Machine-learning estimates, not calculations

When trigonal germanium dioxide (10-10) on trigonal magnesium iodide (0001) is calculated with surrogate r²SCAN+rVV10, the work of separation is 0.22 J/m². When orthorhombic Ta₃S₂(010) on cubic lithium chloride (100) is calculated with surrogate r²SCAN+rVV10 (remark: this method failed a lab check: work of separation), the work of separation is 0.24 J/m². We ran surrogate r²SCAN+rVV10 on Fm-3m Au(100) on I4/mmm BaO2(110) (remark: this method failed a lab check: work of separation) and found that its work of separation is 0.76 J/m². When Pm-3m TmAu(100) on P42/mnm MoO2(001) is calculated with surrogate r²SCAN+rVV10, the work of separation is 3.63 J/m².